Ca₃Si₀.₅₇Ge₀.₄₃O / ML-estimated band gap / 0.89 eV

P₀.₃Nb₀.₇NO / ML-estimated band gap / 1.74 eV

NdCa₂ / ML-estimated enthalpy of formation from the elements / 0.03 eV/atom

CrIrCu / ML-estimated elastic constant C12 / 224 GPa